Y3Mg7In13Ni4 (I-4m2) by ML-r2SCAN meta-GGA => bulk modulus B0 66 GPa
ZrSnV (P4/nmm) by ML-r2SCAN meta-GGA => bulk modulus B0 108 GPa
Mg3NiPt2Si3 (P-62m) by ML-r2SCAN meta-GGA => bulk modulus B0 130 GPa
Ta3Pd2Rh (Pm) by ML-r²SCAN+rVV10 => bulk modulus B0 233 GPa